According to ML-r2SCAN+rVV10, non-crystalline Al–B–Si–O–N (35.8 at.% Al, 4.9 at.% B, 4 at.% Si, 27.6 at.% O and 27.6 at.% N) (remark: a learned potential made the glass) has a mass density of 2.99 g/cm³.

According to ML-r2SCAN+rVV10, amorphous W42Ni40Ca18 oxynitride with 14% N (remark: a learned potential made the glass) has a mass density of 5.93 g/cm³.

At the ML-r2SCAN+rVV10 level, non-crystalline Si–B–Ca–O (28.3 at.% Si, 3.5 at.% B, 3.1 at.% Ca and 65 at.% O) (remark: a learned potential made the glass) shows a mass density of 2.28 g/cm³.

According to ML-r2SCAN+rVV10, non-crystalline Si–La–B–O–N (15 at.% Si, 14.1 at.% La, 13.7 at.% B, 28.6 at.% O and 28.6 at.% N) (remark: a learned potential made the glass) has a mass density of 4.25 g/cm³.

According to ML-r2SCAN+rVV10, non-crystalline Ti–La–Hf–O–N (19.2 at.% Ti, 13.3 at.% La, 4.4 at.% Hf, 54.9 at.% O and 8.2 at.% N) (remark: a learned potential made the glass) has a mass density of 5.66 g/cm³.

According to ML-r2SCAN+rVV10, non-crystalline Si–Zr–O–N (28.7 at.% Si, 8.6 at.% Zr, 38.9 at.% O and 23.8 at.% N) (remark: a learned potential made the glass) has a mass density of 3.32 g/cm³.

At the ML-r2SCAN+rVV10 level, non-crystalline AsP (atomic ratio As:P = 93:7) (remark: a learned potential made the glass) shows a mass density of 4.64 g/cm³.

According to ML-r2SCAN+rVV10, amorphous Ga57Ti26Ge17 oxide (remark: a learned potential made the glass) has a mass density of 4.63 g/cm³.